Output of a DFT surrogate for possibly hypothetical materials (not simulated directly)

1. Mg2Al3Rh3 in P-4m2, (118) slab: ML-r2SCAN+rVV10 surface energy σ 1.68 J/m^2
2. Ba3Sr3Zr4S4O10 in P-1, (010) slab: ML-r2SCAN surface energy σ 0.75 J/m^2
3. La2DyAgSeO4 in P4/nmm, (001) slab: ML-r2SCAN surface energy σ 0.88 J/m^2
4. ErNi4Cd in F-43m, (311) slab: ML-r2SCAN surface energy σ 1.93 J/m^2